Crystal  Space group  Case  Functional  Median lifetime (heat carriers) [ps]
PtAu2ZrO5  Pnma  temperature: 300 K  ML-r2SCAN  17
BeGeSb2  I-42d  temperature: 300 K  ML-r2SCAN+rVV10  186
NaSr3NbO6  R-3c  at 300 K  ML-r2SCAN  8
Sr9Mn6Zn2Sb6O35  C2/c  temperature: 300 K  ML-r2SCAN+U  8
LiAcO2  Pnma  temperature: 300 K  ML-r2SCAN  7
La3Sc5ZrO14  P321  temperature: 300 K  ML-r2SCAN  3.8
CeAgAsO  Cc  temperature: 300 K  ML-r2SCAN  6
Ba3In2As4  Pnnm  temperature: 300 K  ML-r2SCAN+rVV10  14
Gd2US5  C2  temperature: 300 K  ML-r2SCAN  16
CaZn2O3  R3  at 300 K  ML-r2SCAN  9
NaSrV3O9  P-1  temperature: 300 K  ML-r2SCAN  3.8
Na4Ga2HgGeTe3  Pnma  temperature: 300 K  ML-r2SCAN+rVV10  8
Hg6CrSiO8  Cm  temperature: 300 K  ML-r2SCAN  9
Ca4In6O13  Iba2  temperature: 300 K  ML-r2SCAN  13
La4Ti5Al6O25  R-3  temperature: 300 K  ML-r2SCAN  5
CoY3S6  P21  at 300 K  ML-r2SCAN+U  9